ML-r²SCAN predicts that SrBa₇B₁₆O₃₂ in P1, No. 1 has a shear modulus of 30.5 GPa.
ML-r²SCAN predicts that Mg6NiBi2 in P-62m has a phonon-limited resistivity at 300 K of 36.1 μΩ cm.
ML-HSE predicts that amorphous Ge₂₅Te₂₅Se₂₃Si₁₇Sb₁₀ (remark: a learned potential made the glass) has an estimated gap without tail states of 1.60 eV.
ML-r²SCAN gives lanthanum platinum oxide (La₂Pt₂O₇) in Fd3̄m, No. 227 a mean lattice thermal conductivity with one isotope of each element at 300 K by the Boltzmann equation in r2SCAN of 12.4 W/(m K).
an ML model of the study of a defect (r²SCAN+rVV10, against HSE06's band edges) predicts that interstitial Br in Zn2Sn2SbP3 in C2 (remark: further charges may be stable) has a defect's formation energy in mid-gap, under the growth that favours it of 3.24 eV.
ML-r²SCAN, quasi-harmonic to first order gives Pd3Cu3Si2 in P-6m2 a mean linear thermal expansion at 300 K by r2SCAN of 15.5 10⁻⁶/K.
ML-r²SCAN+rVV10 with HSE06 band edges gives FeCo(110) (Pm3̄m) on Th₂N₂Te(102) (I4/mmm) (remark: this method failed a lab check) an electron barrier of 1.11 eV.
ML-r²SCAN predicts that rubidium tin iridium oxide (Rb₂SnIr₂O₇) in Pbcn, No. 60 has an estimated band gap of 0.10 eV.
ML-r²SCAN gives ScNb₂Mn₉ intermetallic in C2, No. 5 a plasma frequency of 1.11 eV.
ML-r²SCAN predicts that the a-SiO₂/a-HfO₂ heterostructure with a ternary oxide interlayer of 75 cation% Rb and 25 cation% Lu (remark: a learned potential made the glass; this method failed a lab check; the HfO2 is largely crystalline) has a threshold shift of -1.687 V.
ML-r²SCAN predicts that rubidium vanadium oxide (Rb₄V₂O₇) in P3̄m1, No. 164 has an electronic permittivity by r2SCAN of 2.80.
ML-HSE06 + SOC gives the In₀.₆₂₅Ga₀.₃₇₅As/Al₀.₇₅Ga₀.₂₅As₀.₃₇₅Sb₀.₆₂₅ heterojunction on a (110) GaAs₀.₅₆₂₅Sb₀.₄₃₇₅ substrate (remark: this method failed a lab check) an electron barrier from the first layer into the second of 0.87 eV.
ML-r²SCAN with hybrid band edges gives amorphous Ho₀.₆Ca₀.₄O₁.₃ in contact with silicon (remark: a learned potential made the glass; this method failed a lab check; 4f levels left out) an electron barrier of 1.39 eV.
ML-r²SCAN+rVV10 gives cesium hydride(111) surface in Fm3̄m, No. 225 (from the bulk band edges) an ionization energy of 2.87 eV.
an ML model of the study of adsorption in HSE06 (starting from r²SCAN's structures) predicts that the (11̄0) surface plane of HfMn₃Ga₂₀Ru₃ intermetallic in P1, No. 1 has an adsorption energy of H by HSE06 of -0.49 eV.
ML-r²SCAN predicts that Zn₂CsHP₂O₈(010) surface in Cmce, No. 64 (from the bulk band edges) has an ionization energy of 5.93 eV.